ML estimates for known or invented materials (not first-principles results)

Hf₆Ti₂N in Fm3̄m
functional: ML-r2SCAN meta-GGA
transverse elastic wave velocity v_t: 2.3 km/s

La₃SnN₂ in Pmmn
functional: ML-r2SCAN+rVV10
transverse elastic wave velocity v_t: 2.0 km/s

Gd₂AsO₂ in I4/mmm
functional: ML-r2SCAN meta-GGA
transverse elastic wave velocity v_t: 2.1 km/s

Na₂Ru₄RhMn₄ in Fmmm
functional: ML-r2SCAN meta-GGA
transverse elastic wave velocity v_t: 2.1 km/s

Sc₂AsRh in Cmcm
functional: ML-r2SCAN meta-GGA
transverse elastic wave velocity v_t: 3.0 km/s

Sr2MgUO6 in P21/c
functional: ML-r2SCAN meta-GGA
transverse elastic wave velocity v_t: 3.0 km/s

YTiIn₂ in P4/mmm
functional: ML-r2SCAN meta-GGA
transverse elastic wave velocity v_t: 2.6 km/s

Mn₃PAu in Cmcm
functional: ML-r2SCAN meta-GGA
transverse elastic wave velocity v_t: 2.5 km/s

LaFeB₂ in P4₁
functional: ML-r2SCAN meta-GGA
transverse elastic wave velocity v_t: 3.3 km/s

ScNiRu in Imma
functional: ML-r2SCAN meta-GGA
transverse elastic wave velocity v_t: 2.9 km/s

YAg5 in P-62m
functional: ML-r2SCAN meta-GGA
transverse elastic wave velocity v_t: 1.7 km/s

Zr₁₄TaPb in P4/mmm
functional: ML-r2SCAN meta-GGA
transverse elastic wave velocity v_t: 2.1 km/s

BaAg₂GeSe₃S in P1
functional: ML-r2SCAN+rVV10
transverse elastic wave velocity v_t: 1.7 km/s

Ba₂Zn₄Ag₃Al in P6₃22
functional: ML-r2SCAN meta-GGA
transverse elastic wave velocity v_t: 1.4 km/s

Pt₃Zn₂Sn₂ in Pbcm
functional: ML-r2SCAN meta-GGA
transverse elastic wave velocity v_t: 1.8 km/s

Ti₃Ni₂₀O₆ in Fm3̄m
functional: ML-r2SCAN meta-GGA
transverse elastic wave velocity v_t: 3.2 km/s

Ca₃BN₂I₃ in R32
functional: ML-r2SCAN+rVV10
transverse elastic wave velocity v_t: 2.0 km/s

ScSn in Cmcm
functional: ML-r2SCAN meta-GGA
transverse elastic wave velocity v_t: 2.5 km/s

CaIrPd in I4₁md
functional: ML-r2SCAN meta-GGA
transverse elastic wave velocity v_t: 2.2 km/s

ordered Ba₀.₅Ca₀.₅CuZn in P3̄m1
functional: ML-r2SCAN meta-GGA
transverse elastic wave velocity v_t: 1.5 km/s

KCaMoReO₈ in P2/c
functional: ML-r2SCAN meta-GGA
transverse elastic wave velocity v_t: 2.0 km/s

Zr2RuGe2 in C2/m
functional: ML-r2SCAN meta-GGA
transverse elastic wave velocity v_t: 3.1 km/s

Hf₈Co₇Sn₈Au in Fmmm
functional: ML-r2SCAN meta-GGA
transverse elastic wave velocity v_t: 2.4 km/s

Cr3AlSi2 in P4/mmm
functional: ML-r2SCAN meta-GGA
transverse elastic wave velocity v_t: 4.8 km/s

Ti₃SiC₂ MAX phase
functional: ML-r2SCAN meta-GGA
transverse elastic wave velocity v_t: 5.7 km/s

Ca₆Zn₂Al in Immm
functional: ML-r2SCAN meta-GGA
transverse elastic wave velocity v_t: 2.6 km/s

Sr₃In₄Bi₂ in C2/m
functional: ML-r2SCAN meta-GGA
transverse elastic wave velocity v_t: 1.6 km/s

ordered CaHf₀.₅Ti₀.₅Sc₂O₆ in P1̄
functional: ML-r2SCAN meta-GGA
transverse elastic wave velocity v_t: 4.2 km/s

RhPtAgSn in F4̄3m
functional: ML-r2SCAN meta-GGA
transverse elastic wave velocity v_t: 1.4 km/s

La₅Ni₃ in P4/mmm
functional: ML-r2SCAN meta-GGA
transverse elastic wave velocity v_t: 1.3 km/s

VSn4 in Im-3m
functional: ML-r2SCAN meta-GGA
transverse elastic wave velocity v_t: 2.1 km/s

Y₂Rh₃ZnSi₄ in P4̄m2
functional: ML-r2SCAN meta-GGA
transverse elastic wave velocity v_t: 2.6 km/s